Machine-learning estimates for real and hypothetical materials (not calculations):

Formula & Symmetry & Functional & Result \\
\hline
Li3 Nb3 O12 Sc2 & P31m & ML-r2SCAN meta-GGA & volumetric mass density 4.21 g/cm^3 \\
η-W3Co3C & - & ML-r2SCAN meta-GGA & vibrational free energy at 1000 K -337 meV atom⁻¹ \\